Within ML-r2SCAN, ZnHf₉N₁₂ (C2/m) is found to have an estimated band gap of 0.0 eV.
WNi4 on Si(111), with segregated Cl was studied in ML-r2SCAN with HSE06 band edges (remark: this method failed a lab check), where its electron barrier equals 0.5 eV.
glassy Si–Ti–Ta–Sc–O–N (15.2 at.% Si, 10.5 at.% Ti, 4.7 at.% Ta, 3.4 at.% Sc, 62.3 at.% O and 4 at.% N) was studied in ML-r2SCAN (remark: a learned potential made the glass), where its estimated gap with tail states equals 2.8 eV.
Within ML-r2SCAN, glassy La–Si–Zn–O (20.4 at.% La, 11.4 at.% Si, 7.5 at.% Zn and 60.8 at.% O) (remark: a learned potential made the glass) is found to have a static dielectric constant of 17.
PtAlNbO₆ (P4₂nm) was studied in ML-HSE06, where its electronic permittivity equals 5.4.
amorphous Sc0.7Ti0.3O1.65 on GaN was studied in ML-r2SCAN with hybrid band edges (remark: a learned potential made the glass; this method failed a lab check), where its electron barrier equals 1.3 eV.
Within ML-r2SCAN, Ca in Ni at 900 K is found to have a free energy of segregation to grain boundaries of -1.6 eV.
Tl₃Sr₂NpPo₆ (C2/m) was studied in ML-r2SCAN+rVV10, where its formation energy equals -0.9 eV per atom.
Within ML-r2SCAN+rVV10, glassy Y–Si–Mg–O (16.8 at.% Y, 15.3 at.% Si, 6.1 at.% Mg and 61.8 at.% O) (remark: a learned potential made the glass) is found to have a density of 3.9 g/cm³.
Within ML-r2SCAN, a (112) slab of V₄Ga₂N (I4₁/amd) is found to have a work function of 4.1 eV.
Within ML-r2SCAN, a (101) slab of AgZn₂InTe₄ (I4̄2m) is found to have a surface energy of 0.3 J/m².
SnSr10Zn2 (P4/m) was studied in ML-r2SCAN, where its estimated band gap equals 0.0 eV.
Be₂Al₂Bi₃Te₈As₃ (Cc) was studied in ML-r2SCAN, where its bulk modulus equals 27 GPa.
Cr(IO3)F (P212121) was studied in ML-HSE06 (remark: without LO-TO splitting), where its highest zone-center phonon frequency equals 885 cm⁻¹.
RhPb₂ on a N-terminated diamond(001) substrate was studied in ML-r2SCAN, where its interface energy equals 3.9 J/m².
A (101̄0) slab of YPd₆Al (P6₃/mmc) was studied in ML-r2SCAN, where its work function equals 4.4 eV.
GaAs0.5Sb0.5/In0.125Ga0.875As0.8125P0.1875 on GaAs0.9375Sb0.0625(001) was studied in ML-HSE06+SOC (remark: this method failed a lab check), where its electron barrier from the first layer into the second equals -0.2 eV.
LuSc(BO₃)₂ (R3̄) was studied in ML-r2SCAN (remark: without LO-TO splitting), where its highest zone-center phonon frequency equals 1228 cm⁻¹.
Li2CO3 (P63/mcm) was studied in ML-r2SCANh, where its formation energy equals -2.0 eV per atom.
Rb3ScSi2O7 (P63/mmc) was studied in ML-r2SCAN, where its bulk modulus equals 95 GPa.
a hexagonal ZnS(101̄0) [4H polytype]/tetragonal Ga₂AsP(100) [zincblende (110)] stack was studied in ML-r2SCAN+rVV10 (remark: this method failed a lab check), where its work of separation equals 0.7 J/m².
Within ML-r2SCAN, Ta₂Ru₂N (R3̄m) is found to have a formation energy of -0.6 eV per atom.
Within ML-HSEsol, NiIr₇P₁₆ (P1) is found to have a formation energy of -0.7 eV per atom.
Within ML-r2SCAN+rVV10, monolayer h-BN on a Ta(110) electrode is found to have a unrelaxed work of separation of 0.3 J/m².